Surrogate-model predictions

Within ML-r2SCAN+rVV10, orthorhombic IrGe(001)/cubic lithium chloride (100) (remark: this method failed a lab check: work of separation) is found to have a work of separation of 0.37 J/m².

Within ML-r2SCAN+rVV10, rhombohedral Sr3P2O8(0001)/tetragonal SmSF(001) is found to have a work of separation of 0.41 J/m².